Values estimated by a neural network for possibly hypothetical materials (not simulated directly):

Calculations on a chlorine interstitial defect in orthorhombic lanthanum selenide La2Se3 (space group Fddd) with an ML model of the study of a defect (r2SCAN, against HSE06's band edges) (remark: further charges may be stable) yield an energy of formation of the defect with the Fermi energy at the gap centre, in the growth limit that favours it of 1.2 eV.

Calculations on arsenic on the oxygen site in orthorhombic Sn7GeO16 (space group Immm) (in the growth environment that most promotes this defect) with ML-r2SCAN with HSE06 band edges (remark: further charges may be stable) yield a formation energy (EF = Eg/2) of 2.4 eV.

With ML-r2SCAN with HSE06 band edges, we obtain for antimony on the selenium site in monoclinic bismuth ruthenium selenide BiRuSe (space group P2_1/c) (in the growth environment that most promotes this defect) (remark: further charges may be stable) a formation energy (EF = Eg/2) of 0.5 eV.

Calculations on Cr on Ta's site in LaTaO4 (space group P21/c) (in the growth that favours it most) with ML-r2SCAN with HSE06 band edges (remark: further charges may be stable) yield a formation energy (EF = Eg/2) of 0.8 eV.

Calculations on a sulfur-on-antimony antisite defect in orthorhombic Bi3SbS6 (space group Cmc2_1) (in the growth environment that most promotes this defect) with ML-r2SCAN+rVV10 with HSE06 band edges (remark: further charges may be stable) yield a formation energy (EF = Eg/2) of 0.9 eV.

With ML-r2SCAN+rVV10 with HSE06 band edges, we obtain for a sulfur interstitial in tetragonal lead gold sulfide PbAu2S2 (space group I4_1/amd) (in the growth environment that most promotes this defect) (remark: further charges may be stable) a formation energy (EF = Eg/2) of 1.2 eV.

Calculations on Ir on Ca's site in CaF2 (space group Pnma) (in the growth that favours it most) with ML-r2SCAN with HSE06 band edges (remark: further charges may be stable) yield a formation energy (EF = Eg/2) of 2.1 eV.

Calculations on the germanium vacancy in monoclinic Mg2Ge2As3Sb (space group C2) (in the growth environment that most promotes this defect) with ML-r2SCAN with HSE06 band edges (remark: further charges may be stable) yield a formation energy (EF = Eg/2) of 1.8 eV.

Calculations on germanium on the arsenic site in cubic indium aluminum arsenide In3AlAs4 (space group P-43m) (in the growth environment that most promotes this defect) with ML-r2SCAN+rVV10 with HSE06 band edges (remark: further charges may be stable) yield a formation energy (EF = Eg/2) of 0.7 eV.

With ML-r2SCAN with HSE06 band edges, we obtain for the strontium vacancy in trigonal strontium magnesium zinc antimonide SrMgZnSb2 (space group P3m1) (in the growth environment that most promotes this defect) (remark: further charges may be stable) a formation energy (EF = Eg/2) of 0.7 eV.

Calculations on carbon on the arsenic site in orthorhombic strontium arsenide Sr3As4 (space group Fdd2) (in the growth environment that most promotes this defect) with ML-r2SCAN+rVV10 with HSE06 band edges (remark: further charges may be stable) yield a formation energy (EF = Eg/2) of 3.3 eV.

With ML-r2SCAN with HSE06 band edges, we obtain for S on Zn's site in Ca2CuZn2P3 (space group P63/mmc) (in the growth that favours it most) (remark: further charges may be stable) a formation energy (EF = Eg/2) of 2.2 eV.

Calculations on holmium on the cadmium site in tetragonal magnesium cadmium zinc sulfide Mg2CdZnS4 (space group I-42m) (in the growth environment that most promotes this defect) with ML-r2SCAN with HSE06 band edges (remark: further charges may be stable) yield a formation energy (EF = Eg/2) of 0.6 eV.

Calculations on europium on the ruthenium site in monoclinic hafnium ruthenium nitride Hf11RuN16 (space group P2) (in the growth environment that most promotes this defect) with ML-r2SCAN with HSE06 band edges (remark: further charges may be stable) yield a formation energy (EF = Eg/2) of 1.7 eV.

Calculations on aluminum on the titanium site in orthorhombic Ti3O3N2 (space group Cmc2_1) with an ML model of the study of a defect (r2SCAN, against HSE06's band edges) (remark: further charges may be stable) yield an energy of formation of the defect with the Fermi energy at the gap centre, in the growth limit that favours it of 1.6 eV.

Calculations on nitrogen on the phosphorus site in monoclinic Be2Sn2As3P (space group C2) (in the growth environment that most promotes this defect) with ML-r2SCAN with HSE06 band edges (remark: further charges may be stable) yield a formation energy (EF = Eg/2) of 2.6 eV.

Calculations on a neon interstitial defect in rhombohedral LuB3O6 (space group R3c) with an ML model of the study of a defect (r2SCAN, against HSE06's band edges) (remark: further charges may be stable) yield an energy of formation of the defect with the Fermi energy at the gap centre, in the growth limit that favours it of 1.5 eV.

With ML-r2SCAN+rVV10 with HSE06 band edges, we obtain for the tellurium vacancy in rhombohedral yttrium bismuth thorium telluride YBiThTe2 (space group R3m) (in the growth environment that most promotes this defect) (remark: further charges may be stable) a formation energy (EF = Eg/2) of 2.0 eV.

Calculations on the vanadium vacancy in orthorhombic Cs5V2S4Cl9 (space group Immm) (in the growth environment that most promotes this defect) with ML-r2SCAN+rVV10 with HSE06 band edges (remark: further charges may be stable) yield a formation energy (EF = Eg/2) of 1.6 eV.

With an ML model of the study of a defect (r2SCAN+rVV10, against HSE06's band edges, with one trapped carrier's self-interaction removed), we obtain for lithium on the magnesium site in trigonal magnesium palladium titanium bromide Mg6PdTi5Br36 (space group P321) (remark: further charges may be stable) an energy of formation of the defect with the Fermi energy at the gap centre, in the growth limit that favours it of 0.7 eV.

Calculations on sulfur on the chlorine site in monoclinic Rb2PbSnI2Cl4 (space group P2_1/c) with an ML model of the study of a defect (r2SCAN+rVV10, against HSE06's band edges, with one trapped carrier's self-interaction removed) (remark: further charges may be stable) yield an energy of formation of the defect with the Fermi energy at the gap centre, in the growth limit that favours it of 0.0 eV.

Calculations on potassium on the calcium site in orthorhombic calcium silver bismuth sulfide Ca2AgBiS4 (space group Fmm2) (in the growth environment that most promotes this defect) with ML-r2SCAN with HSE06 band edges (remark: further charges may be stable) yield a formation energy (EF = Eg/2) of 0.1 eV.

With ML-r2SCAN+rVV10 with HSE06 band edges, we obtain for B on Se's site in Cs8TeSe3 (space group I4/mmm) (in the growth that favours it most) (remark: further charges may be stable) a formation energy (EF = Eg/2) of 3.4 eV.

With ML-r2SCAN with HSE06 band edges, we obtain for fluorine on the sulfur site in monoclinic Sr5SeS4 (space group C2/m) (in the growth environment that most promotes this defect) (remark: further charges may be stable) a formation energy (EF = Eg/2) of -0.5 eV.